Ni3Bi on amorphous ZrO2 with 7 O/nm² between them was studied in ML-r2SCAN (remark: a learned potential made the glass), where its unrelaxed work of separation equals 1.91 J/m^2.